compound  symmetry  functional  εs
Ni2O3Sr  Cmmm  ML-r2SCAN+U, with HSE06's ε∞  13.3